Cu3 Y2 Zn1 (space group Fmmm, #69)
functional: ML-r²SCAN
intraband plasma frequency: 4.81 eV